Estimates from a network trained on simulations (not calculations):

ML-DFT (r2SCAN) run on SrCuSi₃ (space group I4mm) finished: interband contribution to ε2 at 3 eV = 20.1
ML-DFT (r2SCAN) run on Y₃Al₄Fe₃Ag₆Se₁₈ (space group Pmm2) finished: volume per atom = 25.1 Å^3/atom
ML-hybrid DFT (HSE06) run on C₁₀H₁₈N₂O₆Zn₂ (space group R3) finished: birefringence = 0.046
ML-r²SCAN+U run on BaAl₃Cr₉O₁₉ (space group P6₃mc) finished: conduction-band effective mass parallel to the ab plane = 6.1 m_0